{"formula": "BaSnPb2O6", "sg": "Cmcm", "case": "at 300 K", "xc": "ML-DFT (r2SCAN)", "lattice thermal conductivity at a crystallite size of 100 nm [W m⁻¹ K⁻¹]": 1.9}
{"formula": "MgCdTe2", "sg": "R3m", "case": "at 300 K", "xc": "ML-r2SCAN+rVV10", "lattice thermal conductivity at a crystallite size of 100 nm [W m⁻¹ K⁻¹]": 3.0}
{"formula": "NaTb2CuTe4", "sg": "Cmcm", "case": "at 300 K", "xc": "ML-DFT (r2SCAN)", "lattice thermal conductivity at a crystallite size of 100 nm [W m⁻¹ K⁻¹]": 0.9}
{"formula": "Sr2Mn2P2S2O8F", "sg": "P4/nmm", "case": "at 300 K", "xc": "ML-r2SCAN+U", "lattice thermal conductivity at a crystallite size of 100 nm [W m⁻¹ K⁻¹]": 1.3}